Machine-learned estimates follow: all values approximate what the named method would give, and none is a calculation or measurement. Some random noise has been added.

Result for a vacancy–Cr defect pair (V_Mo–Crᵢ) in 2H-molybdenum disulfide (P6₃/mmc), surrogate hybrid DFT (HSE06) level, complex binding energy (neutral pair from neutral constituents, energy released on pairing): 5.71 eV.
In the case of Au on Al's site next to interstitial S in theta-Al2O3 (C2/m), the binding energy (positive if they attract) (between neutral defects) from surrogate hybrid DFT (HSE06) is about 2.2 eV.
Surrogate hybrid DFT (HSE06) predicts the pairing energy (neutral pair from neutral constituents, > 0 is attractive) for the Cd_Zn–Au_i center in zinc telluride to be 0.41 eV.
Next is the Ru-Ti pair ($\mathrm{Ru_{i}}$–$\mathrm{Ti_{i}}$) in wurtzite beryllium oxide (P6$_{3}$mc), where surrogate hybrid DFT (HSE06) puts the binding energy E$_{b}$ for neutral pair from neutral constituents (energy cost of separating the pair) at 0.7 eV.
For a gold–tellurium defect pair (Auᵢ–Te_O) in baddeleyite (ZrO₂), surrogate hybrid DFT (HSE06) gives the pairing energy (neutral defects, energy released on pairing) as 0.97 eV.
With the surrogate hybrid DFT (HSE06) functional, the binding energy of the complex (neutral pair from neutral constituents, positive if bound) for In substituting for W adjacent to a missing W atom in tungstenite (WS2) (No. 194) works out to 0.67 eV.
In the case of the manganese-manganese pair (Mn$_{\mathrm{Cd}}$–Mn$_{\mathrm{i}}$) in CdTe, the binding energy (positive if they attract) (between neutral defects) from surrogate hybrid DFT (HSE06) is about 2.5 eV.
The surrogate hybrid DFT (HSE06) functional places the pair binding energy for neutral pair from neutral constituents (positive if bound) for the ($\mathrm{Cl_{O}}$ + $\mathrm{F_{O}}$) complex in rutile GeO$_2$ (No. 136) at 0.1 eV.
Property: binding energy of the complex for neutral defects (positive = bound); system: Bi on N's site next to interstitial Al in h-BN (P63/mmc); surrogate hybrid DFT (HSE06) value: 0.7 eV.
Density functional theory with surrogate hybrid DFT (HSE06) puts the binding energy for neutral pair from neutral constituents (positive means attraction) for an Al_{Zn}-Zrᵢ pair in ZnTe (F4̄3m) at about 0.84 eV.
In the surrogate hybrid DFT (HSE06) description of a vacancy of In next to Fe on In's site in zinc-blende InP (F-43m), the binding energy of the complex (> 0 is attractive) for neutral defects is 0.4 eV.
If surrogate hybrid DFT (HSE06) is used for the Zr_Cd–Bi_Te complex in cadmium telluride (CdTe), the resulting binding energy (positive if they attract) (between neutral defects) is 2.0 eV.
